Surrogate-model predictions

α-Al2O3, B on Al's site next to interstitial O | ML-estimated HSE06 (remark: shallow levels aren't counted) | transition level above valence band (+3/+2) 0.02 eV
bixbyite In2O3, nearest-neighbour pair of substitutional Hf on the In site and substitutional Ca on the In site | ML-predicted HSE06 (remark: shallow levels aren't counted) | transition level above valence band (+1/0) 0.32 eV